{"formula": "cubic F3Y", "sg": "Im-3", "case": "calculated at 300 K", "xc": "ML-r²SCAN", "lattice thermal conductivity κ_L [W/m-K]": 2.2}
{"formula": "Pm-3m CsHgF3(100) on P-3m1 MgBe2N2(0001), fit 2", "xc": "ML-r²SCAN+rVV10 with HSE06 band edges", "conduction band offset ΔE_c (positive if lower in MgBe2N2) [eV]": -4.5}
{"formula": "Rh2ZrS", "sg": "I4/mmm", "xc": "ML-r²SCAN", "sound velocity v_T (shear mode) [km s⁻¹]": 2.3}
{"formula": "orthorhombic CoF7FeZn", "sg": "Pmmm", "xc": "ML-r²SCAN", "D_calc [g cm⁻³]": 4.3}
{"formula": "orthorhombic InS5ScSr2", "sg": "Cmc21", "xc": "ML-r²SCAN", "effective d_33 along the optimum direction [pC/N]": 7}
{"formula": "rhombohedral O9Sr3W2", "sg": "R-3c", "xc": "ML-r²SCAN shifted to the HSE06 gap", "refractive index in the long-wavelength limit": 2.0}
{"formula": "Sn2Zn2TeSe3", "sg": "C2", "xc": "ML-r²SCAN+rVV10", "n-type DOS effective mass [mₑ]": 0.5}
{"formula": "monoclinic LaNbO6Sr2", "sg": "C2/m", "xc": "ML-r²SCAN", "position of the strongest infrared absorption band [1/cm]": 287}
{"formula": "monoclinic Au2Cu2Ti", "sg": "C2/m", "xc": "ML-r²SCAN", "cohesive energy per atom with spin-orbit coupling (SOC) [eV/atom]": 4.2}
{"formula": "Sn(100) on ZrO2(110) (polar orthorhombic hafnia structure)", "xc": "ML-r²SCAN+rVV10", "remark": "this method failed a lab check", "metal–substrate work of adhesion W_a (not exceeding 2σ_metal) [J/m²]": 0.8}
{"formula": "hexagonal hafnium(0001) deposited on orthorhombic Ag3Sn(100)", "xc": "ML-r²SCAN+rVV10", "minimum atom–atom distance between film and substrate [Å]": 2.8}
{"formula": "tetragonal Si3Sr2Zn5", "sg": "P4mm", "xc": "ML-r²SCAN", "C44 [GPa]": 55}